{"compound": "Se (10-10) on a HfS2 (0001) substrate", "method": "ML-r²SCAN+rVV10 with HSE06 band edges", "valence band discontinuity ΔE_v (positive if higher in Se) [eV]": 1.3}
{"compound": "glassy Mg38Ga21Ge33Se8", "method": "ML-r²SCAN with HSE06's shift", "remark": "a learned potential made the glass; this method failed a lab check", "predicted Tauc optical gap [eV]": 1.3}
{"compound": "monolayer MoSe2 on NiSi2(110)", "method": "ML-r²SCAN+rVV10", "unrelaxed work of separation W_sep [J m-2]": 0.4}
{"compound": "melt-quenched amorphous Fe73Zr15P12", "method": "ML-DFT-r2SCAN", "remark": "a learned potential made the glass", "mass density [g/cm3]": 7.2}
{"compound": "Li2Pt6O13", "space_group": "C2/m, No. 12", "method": "ML-HSEsol", "enthalpy of formation [eV per atom]": -0.8}
{"compound": "Rb2SiSe2S", "space_group": "C2/m, No. 12", "method": "ML-DFT-r2SCAN", "enthalpy of formation [eV per atom]": -1.2}
{"compound": "FeCo (110) on cubic CdS (100), lattice match 2", "method": "ML-r²SCAN+rVV10", "remark": "this method failed a lab check", "work of separation [J m-2]": 2.2}
{"compound": "Nb", "space_group": "Im-3m", "system": "dilute Cu solute", "method": "ML-DFT-r2SCAN", "heat of solution ΔH_sol from the pure element [eV]": 0.5}